Estimates, from a fitted model

For each compound: ML-estimated work function [eV]; ML-estimated indentation hardness [HV]; ML-estimated highest phonon frequency [cm⁻¹]; ML-estimated formation enthalpy [eV/at.]
Li2Pr3Ga 2.93 170 262 -0.30
KLaAl2O6 4.67 1000 757 -3.16
CsNiPO4 (R-3) 3.90 536 1107 -2.22
Sb0.05Cl0.95 5.91 56 560 -0.31
EuMn5 (P6/mmm) 3.43 350 280 -0.08
SiHgS2 5.26 120 582 -0.60
Nb0.51Cr2.49 4.41 800 375 0.02
FePr(FTe3)2 4.80 210 281 -1.14
Cl3RbSr 3.79 34 225 -2.63
Y2O0.6C0.4 3.15 470 454 -1.49
Be0.54Ni0.46 4.67 769 593 -0.39
Cs2TeBr1.2I4.8 4.98 75 172 -0.95
Ca2Ce 2.69 58 159 -0.02
Sc4MnS7 4.55 380 373 -1.94
Mn2.25SiPd0.75 4.34 712 359 -0.37
Li4Se3 4.49 120 374 -1.15
RbLuZnSe3 3.74 180 230 -1.57
BaCo3Ag 2.88 350 254 0.09
CeNi0.3B5.9 3.02 2800 1168 -0.56
Cs6Hg2Os3I20 4.75 90 205 -0.77
MgBi2O4 4.99 420 638 -1.73
B0.75Pd0.25 5.05 1900 1061 -0.08
Zr0.95V0.05C0.99 (Fm-3m) 3.91 2700 524 -1.03
LuGaO3 4.19 1300 705 -3.11
Cs6Ca6P2Se3I24 4.35 80 303 -1.34
Sn0.2Pb0.8Bi4Te7 5.12 74 135 -0.21
GaS2 (P-3m1) 5.38 270 439 -0.74
Al1.99Si0.01O3 4.85 2100 790 -3.49
CuNiO2 5.71 549 596 -1.05
CaBi2S4 4.78 130 294 -0.88
Sr0.9Sm0.1B6 (Pm-3m) 2.93 2900 1262 -0.47
Ta5Se2 3.95 440 224 -0.45